Surrogate-model predictions

| Compound | Theory | Remark | Result |
|---|---|---|---|
| Cu(111) on O-ended PtCoO2(0001) (delafossite structure) | ML-estimated r2SCAN+rVV10 | this method has passed no lab check, and failed one on pairs that react | reversible work per unit area to separate the interface into two free surfaces 2.96 J/m² |
| film of zirconium monotelluride (10-10) on bismuth telluride (0001) | ML-estimated r2SCAN+rVV10 | this method failed a lab check: work of separation | work per unit area to separate the interface into two free surfaces 0.31 J/m² |
| film of manganese aluminum (201) on Na2PtO2(010) | ML-estimated r2SCAN+rVV10 | this method failed a lab check: work of separation | work per unit area to separate the interface into two free surfaces 1.35 J/m² |
| film of YPt3(110) on cobalt monogermanide (100) | ML-estimated r2SCAN+rVV10 | - | work per unit area to separate the interface into two free surfaces 3.53 J/m² |
| P4/mmm NbRu(111) on Fm-3m MgSe(100) | ML-estimated r2SCAN+rVV10 | this method failed a lab check: work of separation | work per unit area to separate the interface into two free surfaces 1.9 J/m² |
| P212121 BaSiO3(001) on Pnma GeS(100) | ML-estimated r2SCAN+rVV10 | - | work per unit area to separate the interface into two free surfaces 0.52 J/m² |
| film of hafnium digermanide (010) on platinum dioxide (100) | ML-estimated r2SCAN+rVV10 | this method failed a lab check: work of separation | work per unit area to separate the interface into two free surfaces 4.83 J/m² |
| film of monoclinic hafnium oxide (10-1) on KErTe2(10-11) | ML-estimated r2SCAN+rVV10 | - | work per unit area to separate the interface into two free surfaces 0.92 J/m² |
| film of cubic lanthanum(100) on NbGa3(001) | ML-estimated r2SCAN+rVV10 | - | work per unit area to separate the interface into two free surfaces 2.77 J/m² |
| film of CsS(011) on indium antimonide (110) | ML-estimated r2SCAN+rVV10 | - | work per unit area to separate the interface into two free surfaces 0.22 J/m² |
| film of potassium(111) on platinum(110) | ML-estimated r2SCAN+rVV10 | - | work per unit area to separate the interface into two free surfaces 2.06 J/m² |
| CuZn(110) deposited on lead fluoride (111) (fluorite type) | ML-estimated r2SCAN+rVV10 | this method failed a lab check: a work of adhesion's change between two substrates | reversible work per unit area to separate the interface into two free surfaces 0.57 J/m² |